Estimates, from a fitted model

ML-estimated thermal conductivity [W m⁻¹ K⁻¹]:
GaScO3 | 12
SeF6 | 1.5
EuCs6As3 | 0.50
Mn3Ca2P2O2 | 3.2
TlSmSe2 (R-3m, no. 166) | 1.1
Al5AgTe8 (Fd-3m) | 1.6
TlLaSe2 | 1.1
Ca1.004Cd0.599Mg0.383Fe0.011Mn0.003C2O6 | 3.4
Ni5SiPd2 | 38
Ge2.88Mn0.12N3.71O0.22 | 18
Li3TaS3.42Se0.58 | 1.2
Ga2BaGeO6 (R3, no. 146) | 2.7
Cs6InSb3 | 0.45
CoPdS | 3.5
PdGe0.9Sn0.1Se3 | 3.2
Na0.3Au0.45Ag0.2InTe2 | 0.54
Yb2Ge2S7 | 1.7
Sb2Te2.62S0.38 | 1.0
Er2Gd2Lu2Si6O21 | 3.3
NiTmN | 19
Sc0.6Yb1.4Ge2O7 | 3.5
TlLiO (Pnma, no. 62) | 2.4
Ba2BiPW3O15 | 1.2